## HfNi/a-ZrO2
ML-r2SCAN results
remark: a learned potential made the glass; this method failed a lab check
effective work function: 3.7 eV

## HgBeS2 [P-4m2, #115], T = 300 K
ML-r2SCAN results
isotopically pure lattice thermal conductivity: 4 W/(m K)

## Cmce Ba2PdF6(100) on I41/amd ScVO4(110)
ML-r2SCAN+rVV10 with HSE06 band edges results
valence offset (film less substrate): 0.2 eV

## Ca4Au2Bi5 [P2/m], (010) surface
ML-r2SCAN+rVV10 results
work function: 3.9 eV

## HgBe4Te5(130) surface [I-4, #82]
ML-r2SCAN results
surface energy: 0.4 J/m2

## Sr2Ge2Si [C2/m], (010) surface
an ML model of the study of adsorption in HSE06 (starting from r2SCAN's structures) results
adsorption energy of O by HSE06: -1.3 eV

## HgZn3Se3S [R3m]
ML-r2SCAN+rVV10 results
energy of formation: -0.7 eV/atom

## C2H8AgN2O4Re [P-1, #2]
ML-r2SCAN+rVV10 results
bulk modulus: 21 GPa

## Y6SbAs4 [Cmcm, #63]
ML-r2SCAN+rVV10 results
plasma frequency: 2.0 eV

## Li2BiIO6 [R3, #146], magnesium-for-bismuth substitution (Mg_{Bi})
ML-HSE06 results
remark: further charges may be stable
transition level above valence band (0/-1): 0.5 eV

## SrBi3 [C2/m]
ML-PBEsol+SOC results
phonon-limited resistivity at 300 K: 88 μΩ cm

## CaLaMnTaO6 [Pc, #7], neutral oxygen-site vacancy (V_{O}), μ_O at the O-rich limit
ML-r2SCAN results
defect formation energy: 6.4 eV